Estimates from a network trained on simulations for known or invented materials (not simulated directly):

Calculations on La12FeCo2Ni2Ru (space group Immm) with ML-DFT (r2SCAN) yield an absorption of a small sphere in water (400 to 700 nm) of 15.3 μm²/μm³. With ML-DFT (r2SCAN), we obtain for Y16Fe10Ir4Rh (space group C2/m) a reflectance (633 nm) of 51.6 %. Calculations on ZnRu2O5 (space group I-42d) with ML-hybrid DFT (HSE06) yield a refractive index of 2.79. Calculations on Ca3AlAs3 (space group Pnma) with ML-DFT (r2SCAN) yield a mean phonon frequency of 173 cm-1. With ML-DFT (r2SCAN), we obtain for La2OSe (space group R-3m) a Debye temperature of 302 K. Calculations on Zn2TiSiN4 (space group Pmn2_1) with ML-r²SCAN+rVV10 yield a predicted least direct gap of 3.00 eV. Calculations on Mg12Zn3Co8Cu24Rh (space group Pm-3m) with ML-DFT (r2SCAN) yield a cohesive energy of 3.41 eV/atom. Calculations on Al3Ga2As5O20 (space group Pmma) (temp. 300 K) with ML-DFT (r2SCAN) yield a lattice thermal diffusivity of 2.20 mm²/s. Calculations on SnNb2O6 (space group I4mm) with ML-DFT (r2SCAN) yield a largest shear d of 46 pC/N. Calculations on Cs2KFeF6 (space group R3m) with ML-r²SCAN+U shifted to the HSE06 gap yield a refractive index at long wavelengths of 1.505. Calculations on AuInHfO5 (space group P1) with ML-DFT (r2SCAN) yield a refractive index of 2.29. With ML-r²SCAN+rVV10 shifted to the HSE06 gap, we obtain for Sn3Pb3SO9 (space group P212121) a refractive index at 589 nm of 2.28. Calculations on TbOsC (space group P4_2/mmc) with ML-DFT (r2SCAN) yield an elastic constant (C13) of 101 GPa. Calculations on Mn3Zn11Ge4P7 (space group Cc) with ML-r²SCAN with spin–orbit coupling yield a r2SCAN gap with the coupling of 0.28 eV. Calculations on Al3V4GaO16 (space group C2/m) with ML-r²SCAN+U yield a mean phonon frequency of 446 cm-1. With ML-r²SCAN+rVV10, we obtain for the barium(110)–lithium tantalate (11−20) interface a spacing of 1.52 Å.